These calculated values have been blurred a little, so none is exact.

Approximate r²SCAN (VASP, relaxed) puts the impurity segregation energy from the bulk for Sn for Si in the film (site 7, with 7 Ti and 1 Si as neighbours) at a contact of amorphous Ti0.50Si0.50 on Si, sample 15 at about -0.19 eV.
Approximate HSE06 + spin-orbit coupling impurity segregation energy from the bulk for the Al-doped a-Ti0.50(Si,Ge)0.50/Si0.5Ge0.5 contact (wide sample 6, dopant on Si site 3 in plane 2, coordination: 2 Ge + 2 Si): about -0.27 eV.
With exchange and correlation described by approximate HSE06 + spin-orbit coupling, the impurity segregation energy from the bulk for Sb for Si in plane 1 (site 2, with 2 Ge and 2 Si as neighbours) at a contact of amorphous Ti0.50(Si,Ge)0.50 on Si0.5Ge0.5, sample 11 is -1.25 eV.
Our approximate HSE06 (VASP, unrelaxed) estimate of the impurity segregation energy from the bulk for the selenium impurity occupying silicon site 1 in plane 1, surrounded by 4 Si, at an amorphous Ni0.50Si0.50 contact on silicon (sample 3) is about -1.6 eV.
In approximate r²SCAN (Ansatz, on VASP's structure, k points: 4), the impurity segregation energy from the bulk associated with Se substituting for Ge in plane 5 (site 3, 1 Ge and 3 Si neighbors) at the a-Ti0.33(Si,Ge)0.67/Si0.5Ge0.5 interface, sample 4 is about -0.7 eV.
For the impurity segregation energy from the bulk for the P-on-Si substitution with 3 Ti and 2 Si neighbours in the film of the a-Ti0.50Si0.50-on-Si contact (site 1, sample 7), the approximate r²SCAN (VASP, relaxed, k points: 4) value is about -1.3 eV.
Result for the phosphorus impurity occupying silicon site 1 in plane 5, surrounded by 4 Si, at an amorphous Ti0.50Si0.50 contact on silicon (sample 17), approximate r²SCAN (VASP, unrelaxed, k points: 6) level, impurity segregation energy from the bulk: about -0.23 eV.
The approximate HSE06 + spin-orbit coupling prediction for the impurity segregation energy from the bulk of wide model 6 of the a-Ti0.50(Si,Ge)0.50/Si0.5Ge0.5 interface with P_Ge in plane 4 (site 6, first shell of 2 Ge and 2 Si) is -0.85 eV.
According to approximate r²SCAN (VASP, unrelaxed), the impurity segregation energy from the bulk for the gallium impurity occupying silicon site 1 in plane 4, surrounded by 4 Si, at an amorphous Ti0.33Si0.67 contact on silicon (sample 1) equals about -0.5 eV.
The approximate HSE06 + spin-orbit coupling value of the impurity segregation energy from the bulk for the B dopant occupying Si site 4 in the film of an a-Ti0.50(Si,Ge)0.50-on-Si0.5Ge0.5 contact (coordination 3 Ti + 2 Ge + 2 Si, sample 4) is -1.02 eV.
Approximate r²SCAN (VASP, relaxed) puts the impurity segregation energy from the bulk for Se for Si in the film (site 8, with 7 Ti and 3 Si as neighbours) at a contact of amorphous Ti0.50Si0.50 on Si, sample 17 at about -1.23 eV.
The approximate HSE06 + spin-orbit coupling impurity segregation energy from the bulk for S for Si in plane 4 (site 2, with 2 Ge and 2 Si as neighbours) at a contact of amorphous Ti0.50(Si,Ge)0.50 on Si0.5Ge0.5, sample 13 is about -1.4 eV.
Checked the approximate r²SCAN (Ansatz, on VASP's structure) impurity segregation energy from the bulk for Sb for Si in plane 1 (site 5, with 4 Ti and 2 Si as neighbours) at a contact of amorphous Ti0.50(Si,Ge)0.50 on Si0.5Ge0.5, wide sample 4 and got -0.70 eV.
Note on the Si/amorphous Ti0.50Si0.50 interface (sample 8) with Sb in place of Si at site 4 of layer 1 (neighboring atoms: 2 Ti and 2 Si): impurity segregation energy from the bulk with approximate r²SCAN (VASP, relaxed, spin orbit: False) is -1.87 eV.
